Machine-learning estimates, not calculations

Formula & Theory & Remark & Work of separation W$_{sep}$ [J/m2] \\
\hline
α-BaCu$_{2}$S$_{2}$(100) with a cubic YPt$_{3}$(100) overlayer & estimated r2SCAN+rVV10 & this method failed a lab check: work of separation & 2.44 \\